Estimated by a model fitted to DFT

- monoclinic HfO2 (space group P21/c), Li occupying one Hf site immediately neighbouring substitutional Mn on the Hf site: ML-estimated HSE06 complex binding energy, Li_Hf(-3) + Mn_Hf(-2) → Li_Hf–Mn_Hf(-5) -1.19 eV
- C (space group Fd-3m), nearest-neighbour pair of B at a site normally held by C and the Be_i defect: surrogate HSE06 binding energy for B_C(-1) + Be_i(0) → B_C–Be_i(-1) 0.01 eV